Predictions of a model fitted to DFT for materials that may not exist (not simulated directly)

Crystal	Space group	System	Method	Four phonon percent of heat carrying phonons scattering
orthorhombic rubidium selenide (Rb2Se)	Pnma, orthorhombic	at 300 kelvin	ML-r2SCAN+rVV10	18.2
monoclinic Y7ScCuAu7O16	P2_1/c, monoclinic	at 300 kelvin	ML-DFT (r2SCAN)	12.6
monoclinic Be2V3O8	C2/m, monoclinic	at 300 kelvin	ML-r2SCAN+U	3.57
hexagonal CuAuCr2O4	P-6m2, hexagonal	at 300 kelvin	ML-DFT (r2SCAN)	11.0
hexagonal cesium hexafluoromanganate(IV) (Cs2MnF6)	P6_3mc, hexagonal	at 300 kelvin	ML-r2SCAN+U	22.7
FeAlF5	C2/c	at 300 K	ML-r2SCAN+U	20.8
triclinic Cs2ReN3	P1, triclinic	at 300 kelvin	ML-DFT (r2SCAN)	19.3
triclinic MgSnGeAsP	P1, triclinic	at 300 kelvin	ML-DFT (r2SCAN)	8.9
monoclinic lithium zinc silicate (Li2ZnSiO4)	Pc, monoclinic	at 300 kelvin	ML-DFT (r2SCAN)	4.73
monoclinic Y2SnMnO6	P2_1/c, monoclinic	at 300 kelvin	ML-r2SCAN+U	12.4
hexagonal K2IrTi3O9	P6_3/m, hexagonal	at 300 kelvin	ML-DFT (r2SCAN)	13.8
triclinic tantalum triselenide (TaSe3)	P1, triclinic	at 300 kelvin	ML-r2SCAN+rVV10	3.73
tetragonal strontium disulfide (SrS2)	I4/mcm, tetragonal	at 300 kelvin	ML-r2SCAN+rVV10	7.3
triclinic Nd3Y3Sc2O12	P-1, triclinic	at 300 kelvin	ML-DFT (r2SCAN)	6.7
monoclinic MgCdS2	P2/m, monoclinic	at 300 kelvin	ML-r2SCAN+rVV10	17.1
triclinic Fe3H6Br2ClO6	P-1, triclinic	at 300 kelvin	ML-r2SCAN+rVV10	16.7
orthorhombic gallium niobate (GaNbO4)	Pnc2, orthorhombic	at 300 kelvin	ML-DFT (r2SCAN)	6.1
PtThTe2	P3m1	at 300 K	ML-DFT (r2SCAN)	9.7
hexagonal Tb6Al2Fe2Rh2Se14S3	P6_3, hexagonal	at 300 kelvin	ML-DFT (r2SCAN)	11.1
Sn15CH64	P1	at 300 K	ML-DFT (r2SCAN)	23.2
triclinic Ga7GeSb2Te3S	P-1, triclinic	at 300 kelvin	ML-r2SCAN+rVV10	10.2
trigonal KCdZn2(AlO3)2F	P-31c, trigonal	at 300 kelvin	ML-DFT (r2SCAN)	13.0
Zn2V3O8	C2/m	at 300 K	ML-r2SCAN+U	10.7
monoclinic BaCa5O6	C2/m, monoclinic	at 300 kelvin	ML-DFT (r2SCAN)	9.4